Machine-learning estimates (not calculations).

Within ML-r2SCAN, a dilute In solute in Ir (space group Fm-3m) is found to have an impurity solution energy relative to its pure element of 0.51 eV.

Within ML-r2SCAN, the (101) surface plane of MgCrRhS4 (space group Imma) is found to have a surface energy of 1.04 J/m².

Within ML-r²SCAN+U, a neutral oxygen monovacancy (v(O)) in FeGa(VO4)2 (space group R3m) (under oxygen-rich conditions) is found to have a defect formation energy of 3.62 eV.

fergusonite PrNbO4 was studied in ML-HSE06 (remark: without LO-TO splitting), where its ω_max(Γ) equals 825 1/cm.

CdSe0.6875Te0.3125/Hg0.1875Cd0.8125Se on ZnTe(001) was studied in ML-HSE06 + spin-orbit coupling (remark: this method failed a lab check), where its band offset CBM(Hg0.1875Cd0.8125Se) − CBM(CdSe0.6875Te0.3125) equals -0.38 eV.

Within ML-HSE06, the (100) surface plane of BaMnO(InO3) (space group Pnma) (from the bulk band edges) is found to have an E_vac − E_VBM of 5.35 eV.

K2Fe3O4 (space group Fddd) was studied in ML-HSE06, where its ε∞ equals 3.72.

Within ML-HSE06 + spin-orbit coupling, the junction between In0.3125Ga0.6875As0.1875Sb0.8125 and In0.375Al0.625As0.9375P0.0625, (001) orientation, at the in-plane lattice constant of InP (remark: this method failed a lab check) is found to have a band offset VBM(In0.3125Ga0.6875As0.1875Sb0.8125) − VBM(In0.375Al0.625As0.9375P0.0625) of 1.13 eV.